Estimated by a model fitted to DFT

indium gallium zinc oxide (InGaZnO4) [P2/m], Fe_Zn–W_In, ordered mixed crystal by estimated HSE06 -> association energy for Fe_Zn^{0} + W_In^{+} → (Fe_Zn-W_In)^{+} (isolated defects minus complex) 0.08 eV
HfZrO4 [Pc], Al on Hf's site next to As on Hf's site, an ordered alloy by estimated HSE06 (remark: shallow levels aren't counted) -> (2−/4−) thermodynamic transition level above the valence band edge 4.88 eV